Estimated by a model fitted to DFT

| Crystal | Functional | Remark | Result |
|---|---|---|---|
| Immm CsO(010) on P63/mmc WS2(0001) | ML-predicted r2SCAN+rVV10 | - | work per unit area to separate the interface into two free surfaces 0.42 J/m² |
| RuAl(110) on Sr-ended SrHfO3(010) (orthorhombic perovskite structure) | ML-predicted r2SCAN+rVV10 | this method failed a lab check: a work of adhesion's change between two substrates | reversible work per unit area to separate the interface into two free surfaces 0.95 J/m² |
| 413 MAX phase AlTi4N3 (0001)/tetragonal Nb3B2 (100) interface | ML-predicted r2SCAN+rVV10 | - | work per unit area to separate the interface into two free surfaces 4.87 J/m² |
| Fm-3m Mg2Ge(111) on P-3m1 CaMg2As2(0001) | ML-predicted r2SCAN+rVV10 | - | work per unit area to separate the interface into two free surfaces 1.56 J/m² |
| hexagonal Cr2AlC (10-10)/cubic ScSb (100) interface | ML-predicted r2SCAN+rVV10 | - | work per unit area to separate the interface into two free surfaces 1.24 J/m² |
| SnSe (010) (Cmcm)/trirutile ZnSb2O6 (100) interface | ML-predicted r2SCAN+rVV10 | - | work per unit area to separate the interface into two free surfaces 0.73 J/m² |
| B2 TiRe (110)/fcc Pt (110) interface | ML-predicted r2SCAN+rVV10 | - | work per unit area to separate the interface into two free surfaces 5.55 J/m² |
| rhombohedral RbDyO2 (0001)/monoclinic V2O5 (001) interface | ML-predicted r2SCAN+rVV10 | - | work per unit area to separate the interface into two free surfaces 0.85 J/m² |